Estimated by a model fitted to DFT

| formula | space group | system | theory | remark | result |
|---|---|---|---|---|---|
| 3C-SiC | - | Sc$_\text{Si}$-P$_\text{Si}$ | estimated HSE | - | complex binding energy for P$_\text{Si}^{+1}$ + Sc$_\text{Si}^{0}$ -> (P$_\text{Si}$-Sc$_\text{Si}$)$^{+1}$ (isolated defects minus complex) 0.24 eV |
| Si | - | Cu$_\text{i}$-Ag$_\text{Si}$ | ML-predicted HSE | - | complex binding energy for Ag$_\text{Si}^{-1}$ + Cu$_\text{i}^{+1}$ -> (Ag$_\text{Si}$-Cu$_\text{i}$)$^{0}$ (isolated defects minus complex) 0.99 eV |
| monoclinic HfO$_2$ | - | Ba$_\text{Hf}$-B$_\text{Hf}$ | estimated HSE | - | complex binding energy for B$_\text{Hf}^{0}$ + Ba$_\text{Hf}^{0}$ -> (B$_\text{Hf}$-Ba$_\text{Hf}$)$^{0}$ (isolated defects minus complex) 2.32 eV |
| sapphire (Al$_2$O$_3$) | - | S$_\text{O}$-Ba$_\text{Al}$ | ML-HSE | - | complex binding energy for Ba$_\text{Al}^{-1}$ + S$_\text{O}^{0}$ -> (Ba$_\text{Al}$-S$_\text{O}$)$^{-1}$ (isolated defects minus complex) 0.46 eV |
| α-quartz SiO$_2$ | #154 | Na$_\text{i}$-Cd$_\text{Si}$ | ML-HSE | shallow levels aren't counted | charge-state transition level (0/−1) referenced to the VBM 1.88 eV |
| GaN | - | Li$_\text{i}$-C$_\text{Ga}$ | ML-HSE | - | complex binding energy for C$_\text{Ga}^{+1}$ + Li$_\text{i}^{+1}$ + 2 e⁻ -> (C$_\text{Ga}$-Li$_\text{i}$)$^{0}$ (isolated defects minus complex) 0.95 eV |
| ordered Hf$_{0.5}$Zr$_{0.5}$O$_2$ | #7 | H$_\text{i}$-Mg$_\text{Hf}$, an ordered alloy | surrogate HSE | shallow levels aren't counted | charge-state transition level (+2/+1) referenced to the VBM 0.51 eV |
| Ge | - | Zn$_\text{Ge}$-Ba$_\text{Ge}$ | ML-estimated HSE | shallow levels aren't counted | charge-state transition level (0/−1) referenced to the VBM 0.46 eV |
| hexagonal La$_2$O$_3$ | #164 | Ga$_\text{La}$-C$_\text{La}$ | ML-estimated HSE | shallow levels aren't counted | charge-state transition level (+1/−1) referenced to the VBM 3.99 eV |
| monoclinic Ga$_2$O$_3$ | - | N$_\text{i}$-Ni$_\text{Ga}$ | estimated HSE | shallow levels aren't counted | charge-state transition level (+1/0) referenced to the VBM 1.73 eV |
| BN | F-43m | Cl on N's site next to Zn on B's site | ML-HSE | - | complex binding energy for Cl$_\text{N}^{0}$ + Zn$_\text{B}^{-1}$ -> (Cl$_\text{N}$-Zn$_\text{B}$)$^{-1}$ (isolated defects minus complex) 1.07 eV |
| GaAs | - | Y$_\text{Ga}$-N$_\text{As}$ | estimated HSE | - | complex binding energy for N$_\text{As}^{0}$ + Y$_\text{Ga}^{0}$ -> (N$_\text{As}$-Y$_\text{Ga}$)$^{0}$ (isolated defects minus complex) 0.69 eV |